Estimates for ideal, clean interfaces

According to ML-estimated r2SCAN+rVV10, P4/mcc TaTe4(100) on P63/mmc Tl(10-10) has a work of interfacial separation of 0.7 J m⁻².

According to ML-estimated r2SCAN+rVV10, a film of ThGe (100) (Fm-3m) on RuAl (100) (Pm-3m) has a work of interfacial separation of 5.3 J m⁻².

According to ML-estimated r2SCAN+rVV10, a film of ThTe (111) (Pm-3m) on Ca (110) (Fm-3m) has a work of interfacial separation of 1.2 J m⁻².

At the ML-estimated r2SCAN+rVV10 level, V (110)/Ti2N (101) (anti-rutile type) (remark: this method has passed no lab check, and failed one on pairs that react) shows a work of separation (WoS) of 4 J m⁻².

According to ML-estimated r2SCAN+rVV10, a film of Nb2C (100) (Pnma) on Cr5B3 (101) (I4/mcm) has a work of interfacial separation of 4.9 J m⁻².

According to ML-estimated r2SCAN+rVV10, I4/mmm WSi2(001) on I4/mcm Nb5Si3(100) has a work of interfacial separation of 4.2 J m⁻².

At the ML-estimated r2SCAN+rVV10 level, a film of HoHg (110) (Pm-3m) on BaAg2 (011) (Imma) shows a work of interfacial separation of 1.4 J m⁻².

At the ML-estimated r2SCAN+rVV10 level, Fm-3m HoS(100) on Fm-3m KBr(110) (remark: this method failed a lab check: work of separation) shows a work of interfacial separation of 0.5 J m⁻².